Compound	Symmetry	Theory	Volume [Å³ per atom]
LiLuZr2O6	R3	ML-r2SCAN	12.3
Bi2Tl	P6/mmm	ML-r2SCAN+rVV10	32.0
Be15Li4BaSb6Te15	Pmn21	ML-r2SCAN+rVV10	23.3
Ca4HfS6	P-31m	ML-r2SCAN+U	23.1
Ir27Ni18PaLa8	P6/mmm	ML-r2SCAN	16.0
GaSrAs	P4/nmm	ML-r2SCAN+rVV10	26.7
Co4CrNb3Ti24	Cmmm	ML-r2SCAN	16.2
In4IrNiBa2	Amm2	ML-r2SCAN	26.1